Machine-learning estimates, not calculations

[ML-HSE06 hybrid DFT] Ge, P–W complex (PGe–WGe): binding energy (positive if they attract) (P_Ge(+1) + W_Ge(0) → P_Ge–W_Ge(+1)) = 0.43 eV
[estimated HSE06 hybrid DFT] InP, Cd–F complex (CdIn–FP): binding energy (positive if they attract) (Cd_In(-1) + F_P(+2) → Cd_In–F_P(+1)) = 1.12 eV
[ML-HSE06 hybrid DFT] GaAs, Ga–K complex (GaAs–KGa): binding energy (positive if they attract) (Ga_As(0) + K_Ga(-1) → Ga_As–K_Ga(-1)) = 1.03 eV
[surrogate HSE06 hybrid DFT] Si2N2O (Cmc21), C–Cu complex (CO–CuSi): binding energy (positive if they attract) (C_O(+1) + Cu_Si(0) → C_O–Cu_Si(+1)) = 3.27 eV
[ML-predicted HSE06 hybrid DFT] zinc-blende CdTe (F-43m), Al on Cd's site next to Na on Cd's site: binding energy (positive if they attract) (between neutral defects) = 1.88 eV
[estimated HSE06 hybrid DFT] CaF2 (Fm-3m), Na–C complex (Na_{Ca}–C_{i}): binding energy (positive if they attract) (Na_Ca(-1) + C_i(+1) → Na_Ca–C_i(0)) = 0.86 eV
[ML-predicted HSE06 hybrid DFT] ZrSiO4 (I41/amd), Ge on Zr's site next to In on Zr's site: binding energy (positive if they attract) (Ge_Zr(-2) + In_Zr(-1) → Ge_Zr–In_Zr(-3)) = -0.44 eV
[surrogate HSE06 hybrid DFT] ZnSe, Fe–Mn complex (FeZn–MnZn): binding energy (positive if they attract) (Fe_Zn(0) + Mn_Zn(-1) → Fe_Zn–Mn_Zn(-1)) = 0.16 eV
[surrogate HSE06 hybrid DFT] monoclinic HfO2 (P21/c), As–Re complex (AsHf–ReHf): binding energy (positive if they attract) (As_Hf(-1) + Re_Hf(+1) → As_Hf–Re_Hf(0)) = 0.45 eV
[estimated HSE06 hybrid DFT] monoclinic Ga2O3, K–Sn complex (KGa–SnGa): binding energy (positive if they attract) (between neutral defects) = 3.26 eV
[surrogate HSE06 hybrid DFT] rhombohedral AlLaO3, Na–vacancy complex (NaAl–VAl): binding energy (positive if they attract) (Na_Al(-1) + v_Al(-3) → Na_Al–v_Al(-4)) = 0.11 eV
[surrogate HSE06 hybrid DFT] Si, Be–Pd complex (BeSi–PdSi): binding energy (positive if they attract) (Be_Si(-2) + Pd_Si(+2) → Be_Si–Pd_Si(0)) = 1.95 eV
[ML-HSE06 hybrid DFT] rutile TiO2 (P42/mnm), N–Sr complex (NO–SrTi): binding energy (positive if they attract) (N_O(-1) + Sr_Ti(-2) → N_O–Sr_Ti(-3)) = -0.43 eV
[ML-predicted HSE06 hybrid DFT] C (Fd-3m), vacancy of C next to interstitial Li: binding energy (positive if they attract) (Fermi level at the valence band's top) = 2.31 eV
[surrogate HSE06 hybrid DFT] α-SnO (P4/nmm), Mg–Zn complex (MgSn–ZnSn): binding energy (positive if they attract) (Mg_Sn(0) + Zn_Sn(-2) → Mg_Sn–Zn_Sn(-2)) = 0.24 eV
[ML-predicted HSE06 hybrid DFT] hexagonal BN, Sc–Ti complex (ScB–TiB): binding energy (positive if they attract) (Fermi level at the conduction band's bottom) = 0.5 eV
[estimated HSE06 hybrid DFT] θ-Al2O3 (C2/m), Ga on Al's site next to N on O's site: binding energy (positive if they attract) (Ga_Al(0) + N_O(+3) → Ga_Al–N_O(+3)) = -0.11 eV
[estimated HSE06 hybrid DFT] ZnTe, C–Mn complex (CZn–MnZn): binding energy (positive if they attract) (C_Zn(-2) + Mn_Zn(-1) → C_Zn–Mn_Zn(-3)) = -0.22 eV
[ML-estimated HSE06 hybrid DFT] hexagonal La2O3 (P-3m1), Hf–S complex (HfLa–SO): binding energy (positive if they attract) (Hf_La(+1) + S_O(+2) → Hf_La–S_O(+3)) = 0.51 eV
[ML-estimated HSE06 hybrid DFT] 2H-WS2 (P63/mmc), Se–Be complex (Se_{S}–Be_{i}): binding energy (positive if they attract) (between neutral defects) = 0.03 eV
[ML-predicted HSE06 hybrid DFT] ceria (CeO2) (Fm-3m), Li–H complex (Li_{Ce}–H_{i}): binding energy (positive if they attract) (Li_Ce(-3) + H_i(+1) → Li_Ce–H_i(-2)) = 1.29 eV
[ML-estimated HSE06 hybrid DFT] ZnO, Cl–Be complex (Cl_{O}–Be_{i}): binding energy (positive if they attract) (Cl_O(+1) + Be_i(+2) + 2 e⁻ → Cl_O–Be_i(+1)) = -0.64 eV
[ML-HSE06 hybrid DFT] MgO, vacancy–vacancy complex (VMg–VMg): binding energy (positive if they attract) (Fermi level at the valence band's top) = 1.05 eV
[surrogate HSE06 hybrid DFT] monoclinic ZrO2 (P21/c), C–Mg complex (CZr–MgZr): binding energy (positive if they attract) (C_Zr(0) + Mg_Zr(0) → C_Zr–Mg_Zr(0)) = 1.3 eV
[estimated HSE06 hybrid DFT] ZrHfO4 (Pc), Ga–Ta complex (GaZr–TaHf), compositionally ordered alloy: binding energy (positive if they attract) (Ga_Zr(+1) + Ta_Hf(+1) → Ga_Zr–Ta_Hf(+2)) = 0.08 eV
[estimated HSE06 hybrid DFT] 4H-SiC (P63mc), P on C's site next to S on Si's site: binding energy (positive if they attract) (P_C(+1) + S_Si(+2) → P_C–S_Si(+3)) = -1 eV
[ML-HSE06 hybrid DFT] 2H-MoS2 (P63/mmc), Na on Mo's site next to Sn on Mo's site: binding energy (positive if they attract) (between neutral defects) = 0.84 eV
[ML-HSE06 hybrid DFT] Cu2O (Pn-3m), Ti–vacancy complex (TiCu–VCu): binding energy (positive if they attract) (Fermi level at the conduction band's bottom) = 0.58 eV
[ML-HSE06 hybrid DFT] cubic In2O3, F–Fe complex (F_{O}–Fe_{i}): binding energy (positive if they attract) (F_O(+1) + Fe_i(+2) → F_O–Fe_i(+3)) = -0.72 eV
[estimated HSE06 hybrid DFT] AlAs, C–Sc complex (CAs–ScAl): binding energy (positive if they attract) (between neutral defects) = 0.18 eV
[ML-predicted HSE06 hybrid DFT] GaP, Br–In complex (BrP–InGa): binding energy (positive if they attract) (Br_P(+1) + In_Ga(0) → Br_P–In_Ga(+1)) = 0.17 eV
[ML-HSE06 hybrid DFT] alpha-quartz SiO2 (P3221), Be on Si's site next to S on O's site: binding energy (positive if they attract) (Be_Si(0) + S_O(+1) → Be_Si–S_O(+1)) = 5.01 eV